Estimates, from a fitted model

compound | ML-estimated ΔH_f [eV/atom]
ytterbium scandium phosphide YbScP2, -1.58
P5Rb5Se12, -0.70
C6Cs2N3O7Tl, -0.96
GeHgTe3 (space group R-3), -0.15
O2ScTl, -2.63
copper hydride CuH2, 0.13
Bi3I5Te3Tl2, -0.39
FSb, -1.39
Ga2Co, -0.26
Cr2LuOsP2, -0.74
tantalum tungsten sulfide TaWS4, -1.01
Lu2Fe17 intermetallic, -0.06
zinc molybdenum carbide Zn6Mo2C5, 0.05
Re7Gd3 intermetallic, -0.14
Zr2In3 intermetallic, -0.46
vanadium lead sulfide V2PbS6, -0.72
tungsten nitride W3N2, -0.25
AlFO, -3.73
HoLuS3, -2.31
copper cobalt nickel sulfide Cu0.92Co2.0079Ni0.0621S4, -0.51
LaNdCoCl3O9, -1.52
BaBi intermetallic, -1.05
RbHCl2, -1.54
ordered Ge0.5Si0.5O2, -2.56
gallium chromium oxide Ga3CrO6, -2.28
KGe3O8, -1.80
nickel tungsten oxide Ni3WO6, -1.65
iron palladium fluoride Fe2PdF8, -2.20
strontium neodymium copper oxide Sr2NdCu3O7, -2.12
Cd2Cl4I3S3Sb3, -0.68
NbTi2 intermetallic, -0.03
calcium tantalum fluoride CaTaF7, -3.70